Estimated by a model fitted to DFT

Within surrogate r2SCAN+rVV10, ZnF$_{2}$(100) covered by CuGaS$_{2}$(101) is found to have a work of separation per unit area of 0.91 J m⁻².

BaZnO$_{2}$(0001) covered by Ir(111) was studied in surrogate r2SCAN+rVV10 (remark: this method failed a lab check: work of separation), where its work of separation per unit area equals 1.25 J m⁻².

Within surrogate r2SCAN+rVV10, AgInS$_{2}$(101) covered by Pr$_{2}$O$_{2}$S(0001) is found to have a work of separation per unit area of 0.64 J m⁻².

Within surrogate r2SCAN+rVV10, Ca$_{2}$Ta$_{2}$O$_{7}$(100) covered by HoTl(100) (remark: this method failed a lab check: work of separation) is found to have a work of separation per unit area of 2.58 J m⁻².

ScGe(001) covered by TaRu(110) was studied in surrogate r2SCAN+rVV10, where its work of separation per unit area equals 3.13 J m⁻².

NaH(100) covered by PtTe(0001) was studied in surrogate r2SCAN+rVV10 (remark: this method failed a lab check: work of separation), where its work of separation per unit area equals 0.43 J m⁻².

Pm-3m FeCo(110) on P-3m1 Ta2C(01-11) was studied in surrogate r2SCAN+rVV10, where its work of separation per unit area equals 4.49 J m⁻².

Gd$_{2}$BiO$_{2}$(001) covered by PdSi(011) was studied in surrogate r2SCAN+rVV10, where its work of separation per unit area equals 2.41 J m⁻².

Within surrogate r2SCAN+rVV10, Li$_{3}$Sb(100) covered by ThRh$_{3}$(100) (remark: this method failed a lab check: work of separation) is found to have a work of separation per unit area of 2.67 J m⁻².

Ta$_{3}$N$_{5}$(001) covered by MnIr(112) was studied in surrogate r2SCAN+rVV10 (remark: this method failed a lab check: work of separation), where its work of separation per unit area equals 2.81 J m⁻².

Within surrogate r2SCAN+rVV10, Al(001) deposited on V-terminated A15-structured V$_{3}$Si(111) (remark: this method has passed no lab check, and failed one on pairs that react) is found to have an interface separation energy of 3.59 J m⁻².

Pm-3m ZrRh3(100) on Pnma ZrPtGe(101) was studied in surrogate r2SCAN+rVV10, where its work of separation per unit area equals 4.35 J m⁻².

Zr$_{3}$AlN(010) covered by HoHg(100) was studied in surrogate r2SCAN+rVV10, where its work of separation per unit area equals 3.19 J m⁻².

Within surrogate r2SCAN+rVV10, Sb$_{2}$Se$_{3}$(101) covered by tetragonal BaTiO$_{3}$(100) is found to have a work of separation per unit area of 0.5 J m⁻².

Ag(001) deposited on Si-terminated 312 MAX-structured Ti$_{3}$SiC$_{2}$(0001) was studied in surrogate r2SCAN+rVV10 (remark: this method has passed no lab check, and failed one on pairs that react), where its interface separation energy equals 2.25 J m⁻².

Cs$_{2}$HgO$_{2}$(101) covered by Pd(110) was studied in surrogate r2SCAN+rVV10 (remark: this method failed a lab check: work of separation), where its work of separation per unit area equals 0.89 J m⁻².